Predictions of a model fitted to DFT for known or invented materials (not simulated directly):

We ran ML-HSE06 on Ba4Sr2Si3O12 (P-1) and found that its ε_inf is 3.03.
When BeHfV2O8 (C2/c) is calculated with ML-HSE06, the ε_inf is 4.26.
We ran ML-HSE06 on CaZnAg2O7 (C2/c) and found that its ε_inf is 5.60.
We ran ML-r²SCAN on ScAlSiO5 (Pnnm) and found that its ε_inf is 3.07.
When Y6Cu5O15 (C2) is calculated with ML-r²SCAN+U and HSE06, the ε_inf is 6.10.
We ran ML-HSE06 on NaMoO3Cl (P21/m) and found that its ε_inf is 3.19.
We ran ML-r²SCAN and HSE06 on YMo4Se8 (F-43m) and found that its ε_inf is 10.1.
When Cs2HfAl2As2O11 (Imm2) is calculated with ML-HSE06, the ε_inf is 2.79.
We ran ML-HSE06 on Sr5Ag2O8 (I4/mmm) and found that its ε_inf is 4.18.
We ran ML-HSE06 on C17H15BrN2O3 (P-1) and found that its ε_inf is 3.03.
When CaErMo2ClO8 (P21/m) is calculated with ML-HSE06, the ε_inf is 3.40.
We ran ML-r²SCAN on Ca5La2O8 (Immm) and found that its ε_inf is 3.72.